AuYbO2 [R-3m] by ML-r2SCAN => stiffness coefficient c<sub>33</sub> 328 GPa